# A fitted model's guesses for possibly hypothetical materials (not calculations)

Q: What does ML-r2SCAN+rVV10 give for I4/mmm TaNi2(001) on R-3m As(0001)?
A: The contact potential is 0.8 eV.

Task: estimate the ML-r2SCAN+rVV10 result for ditungsten boride (211) on chromium dioxide (100).
Answer: contact potential -1.5 eV

Task: estimate the ML-r2SCAN+rVV10 result for hexagonal cobalt(0001) on titanium monosilicide (110).
Answer: contact potential 0.9 eV

Task: estimate the ML-r2SCAN+rVV10 result for vanadium(110) on bismuth(0001).
Answer: contact potential 0.8 eV

Q: What does ML-r2SCAN+rVV10 give for FeAl6(111) on zirconium(0001)?
A: The contact potential is 0.0 eV.

Task: estimate the ML-r2SCAN+rVV10 result for manganese bismuth (10-10) on tantalum carbide (100).
Answer: contact potential 0.8 eV

Q: What does ML-r2SCAN+rVV10 give for tin(100) on titanium(0001), lattice match 2?
A: The contact potential is -0.6 eV.

Task: estimate the ML-r2SCAN+rVV10 result for TmAu(110) on SrSn(111).
Answer: contact potential 0.1 eV

Q: What does ML-r2SCAN+rVV10 give for AuSn4(010) on Nb4AlC3(0001)?
A: The contact potential is -0.3 eV.

Task: estimate the ML-r2SCAN+rVV10 result for triiron silicide (100) on Cu2SnTe3(010).
Answer: contact potential -0.5 eV

Q: What does ML-r2SCAN+rVV10 give for Mo3Te4(10-11) on titanium monosilicide (001)?
A: The contact potential is 1.0 eV.

Task: estimate the ML-r2SCAN+rVV10 result for PrPt2(110) on AlB2-type yttrium disilicide (10-10).
Answer: contact potential -0.9 eV

Task: estimate the ML-r2SCAN+rVV10 result for Cu3Au(110) on copper(110), lattice match 3.
Answer: contact potential 0.0 eV

Task: estimate the ML-r2SCAN+rVV10 result for P41212 Ti5Si4(001) on Fd-3m LaRh2(111).
Answer: contact potential 0.9 eV

Q: What does ML-r2SCAN+rVV10 give for HfMo2(110) on Sr2Ru3O10(110)?
A: The contact potential is -1.5 eV.

Task: estimate the ML-r2SCAN+rVV10 result for Pd13Te3(111) on hafnium(10-11).
Answer: contact potential 0.7 eV

Task: estimate the ML-r2SCAN+rVV10 result for Fm-3m ErSb(100) on P63/mmc Mg(10-10), fit 4.
Answer: contact potential 0.5 eV

Q: What does ML-r2SCAN+rVV10 give for scandium monosilicide (111) on Cu3Al(001)?
A: The contact potential is -0.7 eV.

Q: What does ML-r2SCAN+rVV10 give for SrNbO3(010) on niobium monoboride (111)?
A: The contact potential is -2.2 eV.

Q: What does ML-r2SCAN+rVV10 give for cubic tantalum nitride (100) on palladium(100), lattice match 2?
A: The contact potential is -2.2 eV.

Task: estimate the ML-r2SCAN+rVV10 result for ZrRu(110) on thorium(111).
Answer: contact potential 0.6 eV

Q: What does ML-r2SCAN+rVV10 give for nickel monosilicide (111) on niobium diselenide (0001)?
A: The contact potential is -1.3 eV.

Q: What does ML-r2SCAN+rVV10 give for I4/mmm Gd2BiO2(101) on Pmmn Ag3Sn(001)?
A: The contact potential is -1.2 eV.

Task: estimate the ML-r2SCAN+rVV10 result for Nb2AlC(0001) on ZrRu(110).
Answer: contact potential 0.5 eV

Task: estimate the ML-r2SCAN+rVV10 result for P-62m Pd2Si(11-21) on Fd-3m LaRu2(110).
Answer: contact potential 1.5 eV

Q: What does ML-r2SCAN+rVV10 give for titanium monosilicide (001) on Ti5Si4(101)?
A: The contact potential is -0.5 eV.

Q: What does ML-r2SCAN+rVV10 give for Ti9Se2(010) on tetragonal yttrium disilicide (103)?
A: The contact potential is -0.3 eV.

Q: What does ML-r2SCAN+rVV10 give for platinum(110) on tetragonal yttrium disilicide (001)?
A: The contact potential is 1.0 eV.

Task: estimate the ML-r2SCAN+rVV10 result for cobalt disilicide (111) on protactinium nitride (100).
Answer: contact potential 2.6 eV

Q: What does ML-r2SCAN+rVV10 give for BaNbO3(100) on LaGa2(10-11)?
A: The contact potential is -1.2 eV.

Q: What does ML-r2SCAN+rVV10 give for bcc tungsten(110) on hafnium diboride (10-11)?
A: The contact potential is 0.6 eV.

Q: What does ML-r2SCAN+rVV10 give for P63/mmc Ti2AlN(0001) on Fm-3m Au(100)?
A: The contact potential is -0.2 eV.